This document contains no calculations or measurements, only machine-learned estimates of what each named method would give. Some random noise has been added.

Estimated r2SCAN | Os(0001) on NiGe(111) with Al impurities at 8.2e14 cm⁻² trapped beneath the film (remark: not checked against measurements) | relaxed film-substrate work of separation | 2.21 J/m^2
For a system consisting of an interstitial Li atom at the interface of Sc0.6La0.4O1.5 on Si(001) (remark: an idealized interface; a learned potential made the glass), the estimated r2SCAN segregation energy (best interface site versus semiconductor bulk, negative values favour pile-up) is -1.9 eV.
The estimated HSE06 number for the binding energy (positive if they attract) (between neutral defects) of the Hf_Si-O_i complex in diamond cubic silicon (Fd-3m) is 1.4 eV.
The binding energy (positive if they attract) (between neutral defects) that estimated HSE06 assigns to the Cu_{i}–V_{Sn} center in tetragonal SnO is about 1.0 eV.
Note that the estimated r2SCAN segregation energy per dopant atom for a substitutional Mg atom placed at the Y5Ge3 (Mn5Si3 type)-on-Si(001) interface (remark: an idealized interface) is -2.98 eV.
The value we adopt for the estimated HSE06 pair binding energy (neutral pair from neutral constituents, > 0 is attractive) of Cd on Y's site next to Mn on Y's site in cubic Y2O3 (Ia-3) is 1.4 eV.
What does estimated r2SCAN give for the segregation energy (final minus initial energy as the dopant leaves the semiconductor interior for the best interface site) of a substitutional In atom where ZrGe meets Ge(110) (remark: an idealized interface)? -0.67 eV.
Here the film-substrate work of separation (including relaxation, with the impurity remaining on the surface where it is more stable) for TiN(001) on Y2O3(110) with 2.5e14 atoms/cm² of N between them (remark: this method failed a lab check: a work of adhesion's change between two substrates) is given by estimated r²SCAN+rVV10 as 1.3 J/m^2.
